Surrogate-model predictions

According to ML-predicted r2SCAN+rVV10, Na(110) on Ta2O5(111) (B-type pentoxide structure) (remark: this method failed a lab check: a work of adhesion's change between two substrates) has a work of separation of 1 J/m2.
According to ML-predicted r2SCAN+rVV10, P42/mnm SnO2(110) on P4/nmm BaZrN2(001) has a work of separation of 1.32 J/m2.
According to ML-predicted r2SCAN+rVV10, Fm-3m Al(111) on Cmce CoGe2(111) has a work of separation of 1.87 J/m2.
According to ML-predicted r2SCAN+rVV10, the TiIr3(111) [Pm-3m]/BeO(0001)B [P63mc] interface (remark: this method failed a lab check: work of separation) has a work of separation of 1.96 J/m2.
At the ML-predicted r2SCAN+rVV10 level, the ErMg(100) [Pm-3m]/Co(100) [Fm-3m] interface shows a work of separation of 3.23 J/m2.
According to ML-predicted r2SCAN+rVV10, the ScPd3(100) [Pm-3m]/Ru7B3(10-10) [P63mc] interface has a work of separation of 3.92 J/m2.
At the ML-predicted r2SCAN+rVV10 level, the LaZn5(11-21) [P6/mmm]/V(110) [Im-3m] interface shows a work of separation of 3.21 J/m2.
At the ML-predicted r2SCAN+rVV10 level, the Ru2Si(001) [Pnma]/Au(100) [Fm-3m] interface shows a work of separation of 2.82 J/m2.
At the ML-predicted r2SCAN+rVV10 level, the Cu(111) [Fm-3m]/MgB4(100) [Pnma] interface (remark: this method failed a lab check: work of separation) shows a work of separation of 1.97 J/m2.
According to ML-predicted r2SCAN+rVV10, rock salt-type CaO(001) with an Au(001) overlayer (remark: this method failed a lab check: a work of adhesion's change between two substrates) has a work of separation of 0.91 J/m2.
According to ML-predicted r2SCAN+rVV10, the Y2C3(110) [I-43d]/RuAl(110) [Pm-3m] interface has a work of separation of 2.81 J/m2.
At the ML-predicted r2SCAN+rVV10 level, Fdd2 PtF4(010) on R-3m NaRhO2(0001) shows a work of separation of 2.31 J/m2.
According to ML-predicted r2SCAN+rVV10, the FeAl3Si2(110) [Pbcn]/C(0001) [P63/mmc] interface has a work of separation of 0.29 J/m2.
According to ML-predicted r2SCAN+rVV10, the PrH2(111) [Fm-3m]/WC(10-11) [P-6m2] interface has a work of separation of 2.77 J/m2.
At the ML-predicted r2SCAN+rVV10 level, α-MoB-type MoB(112) with a Ni(111) overlayer (remark: this method has passed no lab check, and failed one on pairs that react) shows a work of separation of 4.46 J/m2.
According to ML-predicted r2SCAN+rVV10, Fm-3m Co(100) on Im-3m Nb(100) has a work of separation of 4.2 J/m2.
According to ML-predicted r2SCAN+rVV10, I4/mmm TiAl3(112) on P63/mmc Hf(10-10) has a work of separation of 3.48 J/m2.
At the ML-predicted r2SCAN+rVV10 level, Fm-3m Fe3Al(100) on Fm-3m Co(111) shows a work of separation of 4.72 J/m2.
According to ML-predicted r2SCAN+rVV10, I-4 ZnIn2Se4(100) on F-43m SiGe(110) has a work of separation of 1.11 J/m2.
According to ML-predicted r2SCAN+rVV10, the Pt2Si3(10-10) [P63/mmc]/ZnGa2Te4(100) [I-4] interface (remark: this method failed a lab check: work of separation) has a work of separation of 0.53 J/m2.
According to ML-predicted r2SCAN+rVV10, the Pd20Te7(11-20) [R-3]/SrSn(010) [Cmcm] interface has a work of separation of 1.5 J/m2.
According to ML-predicted r2SCAN+rVV10, the Ga(111) [Cmce]/InGaN2(100) [Pmc21] [wurtzite (11-20)] interface (remark: this method failed a lab check: work of separation) has a work of separation of 1.96 J/m2.
According to ML-predicted r2SCAN+rVV10, the CuAlSe2(101) [I-42d]/K2S(111) [Fm-3m] interface has a work of separation of 0.37 J/m2.
At the ML-predicted r2SCAN+rVV10 level, P63/mmc Ti3Al(10-10) on Pm-3m RbCaF3(100) (remark: this method failed a lab check: work of separation) shows a work of separation of 1.36 J/m2.